Approximate values: calculated results with some random noise added.

Approximate HSE06 hybrid DFT | interfacial H_i in Si0.75Ge0.25/Si(001) (areal density 1.69 × 10¹⁴ cm⁻²) (remark: the alloy is an ordered stand-in) | segregation energy (from the interior of Si) | about 0.00 eV
Method: approximate HSE06 hybrid DFT; property: segregation energy (from the interior of GaAs); structure: Mg in place of Al or Ga at the interface of Al0.25Ga0.75As on GaAs(001) (1.56×10¹⁴ per cm²); value: about 0.0 eV.
For Si in place of Al or Ga at the interface of Al0.25Ga0.75N on GaN(0001) (0.95×10¹⁴ per cm²), the segregation energy (from the interior of GaN) expected from approximate r2SCAN meta-GGA is about 0.03 eV.
If you need the segregation energy (from the interior of Si) for substitutional Sb on Ge or Si sites at the Si0.5Ge0.5/Si(111) interface (areal density 0.65 × 10¹⁴ cm⁻²) (remark: the alloy is an ordered stand-in), approximate r2SCAN meta-GGA gives about 0.00 eV.
The table lists the approximate r2SCAN meta-GGA segregation energy (from the interior of Al0.25Ga0.75As) for Be incorporated on Al or Ga sites at the Al0.25Ga0.75As/GaAs(001) heterojunction interface (areal density 0.78 × 10¹⁴ cm⁻²) as 0.0 eV.
In the approximate r2SCAN meta-GGA description of Te in place of Ge or Si at the interface of Ge on Si(001) (1.69×10¹⁴ per cm²), the segregation energy (from the interior of Ge) is -0.1 eV.
What does approximate r2SCAN meta-GGA give for the segregation energy (from the interior of Ge) of P in place of Ge or Si at the interface of Ge on Si(111) (1.95×10¹⁴ per cm²)? about -0.39 eV.
For the segregation energy (from the interior of Al0.5Ga0.5As) for Cd incorporated on Al or Ga sites at the Al0.5Ga0.5As/GaAs(001) heterojunction interface (areal density 0.78 × 10¹⁴ cm⁻²), the approximate r2SCAN meta-GGA value is -0.04 eV.
The segregation energy (from the interior of GaAs) for Sn in place of Al or Ga at the interface of AlAs on GaAs(001) (1.56×10¹⁴ per cm²), according to approximate HSE06 hybrid DFT, is -0.10 eV.
Based on approximate r2SCAN meta-GGA, the segregation energy (from the interior of In0.5Ga0.5As) for Sc incorporated on Ga or In sites at the In0.5Ga0.5As/InP(001) heterojunction interface (areal density 0.72 × 10¹⁴ cm⁻²) is estimated at -0.15 eV.
When Sn substituting for Ge at the interface between GaAs and the Ge(001) substrate (areal density 1.55 × 10¹⁴ cm⁻²) is treated with approximate r2SCAN meta-GGA, the segregation energy (from the interior of Ge) is -0.2 eV.
